Rough figures, taken from calculations and perturbed at random.

The 3D migration barrier obtained with approximate HSE06 for Au<sub>i</sub> migration in SrTiO<sub>3</sub> (No. 140, tetragonal, q=+3) (remark: r2SCAN's barrier changed by -0.31 eV from the smaller supercell to the larger, so it may not be converged in the cell's size) is about 3.17 eV.
The value we adopt for the approximate r2SCAN+rVV10 with HSE06 band edges VBO (BiTeI − LaOBr) of a LaOBr/BiTeI van der Waals heterostructure (remark: this method failed a lab check: barrier for holes) is 1.7 eV.
Based on approximate HSE06, the metastable (-1/-2) charge transition level below the CBM for the aluminum–vacancy complex (Al<sub>Ti</sub>–V<sub>Sr</sub>) in tetragonal SrTiO<sub>3</sub> (No. 140) (remark: sensitive to the host's soft mode; the perfect host can distort, which the reference lacks) is estimated at 2.76 eV.
Using approximate HSE06 + SOC, we find that the CBO (AlAs<sub>0.1875</sub>P<sub>0.8125</sub> − GaAs) for a GaAs/AlP<sub>0.8125</sub>As<sub>0.1875</sub> heterostructure, (001) orientation, at the in-plane lattice constant of GaAs is -0.41 eV.
Our approximate HSE06 + SOC estimate of the CBO (GaAs − GaAs<sub>0.4375</sub>P<sub>0.5625</sub>) for a GaP<sub>0.5625</sub>As<sub>0.4375</sub>/GaAs heterostructure, (001) orientation, at the in-plane lattice constant of GaAs is -0.46 eV.
Approximate r2SCAN predicts the lowest obtained energy ΔE<sub>min</sub> at 3.74 Å defect spacing and charge 0, measured from the closest-pair configuration for F on O's site next to Ga on Hf's site in HfZrO4 (Pc, an ordered alloy) to be about 0.17 eV.
For the Ge (110)–Hf<sub>2</sub>Au interface (remark: this method failed its lab check), approximate r2SCAN with HSE06 band edges gives the E<sub>c</sub> − E<sub>F</sub> at the interface as about 0.61 eV.
The predicted ideal work of separation (W<sub>sep</sub>) for P4mm PbTiO3(100) on F-43m InSb(110), using approximate r2SCAN+rVV10, is about 0.65 J m-2.
Evaluating the (0/-1) charge transition level below the CBM for the carbon–vacancy complex (C<sub>Si</sub>–V<sub>Si</sub>) in diamond cubic Si with approximate HSE06 gives 0.6 eV.
What does approximate r2SCAN+rVV10 give for the ideal work of separation (W<sub>sep</sub>) of I4/mcm Mo2B(211) on I4/mcm Mo5Si3(110)? 4.88 J m-2.
Note on Ni-doped Au at 550 K: E<sub>seg</sub>,min with approximate r2SCAN is -0.1 eV.
